Wherever a method is named below, the value is a machine-learned estimate of what it would give, not a calculation or measurement. Some random noise has been added.

Entry for a defect pair of hydrogen at a substitutional site and bismuth at a substitutional site in germanium: ML-HSE E_bind for neutral pair from neutral constituents (positive if bound) = about 1.8 eV.
Next is the beryllium-copper pair (Be<sub>Ge</sub>–Cu<sub>i</sub>) in zinc blende SiGe (modeled as an ordered alloy), where ML-HSE puts the binding energy (positive if they attract) (between neutral defects) at about 1.8 eV.
For reference, the ML-HSE sequential binding energy (energy with which the preformed neutral cluster holds one further neutral interstitial) for the complex formed when the Ni_i defect joins the vacancy-centred Bi2V cluster in diamond-cubic Ge (Fd-3m) is 1.9 eV.
The capture energy (drop in energy on adding one neutral interstitial to the neutral cluster) for a monovacancy with two N substituted in its first shell in diamond cubic Si after capturing Co at an interstitial site, according to ML-HSE, is about 2.17 eV.
Going by ML-HSE, the binding energy (positive = bound) for neutral pair from neutral constituents for Na on Si's site next to interstitial Zr in diamond cubic Si (Fd-3m) should be 2.8 eV.
The ML-HSE prediction for the neutral-interstitial binding energy of an extra Au atom between lattice sites trapped by a complex of one vacancy and four Al on adjoining lattice sites in α-Ge is 4.24 eV.
The ML-HSE functional places the incremental interstitial binding energy for an extra Zr atom between lattice sites held at a dopant-vacancy complex of composition PV in diamond cubic elemental silicon (Fd-3m, #227) (remark: all defects neutral) at 3.3 eV.
Density functional theory with ML-HSE puts the total association energy (energy released when the vacancy and all dopants come together, all species neutral) for a complex of one vacancy and two Bi and two P on adjoining lattice sites in diamond-cubic Ge (Fd-3m) at 6.7 eV.
In ML-HSE, the binding energy Eb for neutral pair from neutral constituents (energy cost of separating the pair) associated with the (Sc_Si–Co_i) defect complex in Si (silicon) is about 1.6 eV.
The binding energy of the added interstitial obtained with ML-HSE for an interstitial S atom added to the B3V complex in α-Ge (remark: all defects neutral) is 4.7 eV.
The binding energy (neutral pair from neutral constituents, positive = bound) that ML-HSE assigns to a copper–sulfur defect pair (Cu_i–S_i) in Si is 1.2 eV.
Density functional theory with ML-HSE puts the binding energy of the added interstitial for the defect in elemental silicon-I made by adding the Cr interstitial to the vacancy-centred Ge2V cluster (remark: all defects neutral) at 2.8 eV.
At the ML-HSE level, the total vacancy-dopant binding energy for the dopant-decorated vacancy AlTe3V in Si (remark: all defects neutral) is 9.25 eV.
The incremental interstitial binding energy for diamond-cubic Ge (Fd-3m) containing one Ta atom in an interstitial position attached to a dopant-vacancy complex of composition Bi4V (remark: all defects neutral), according to ML-HSE, is 0.73 eV.
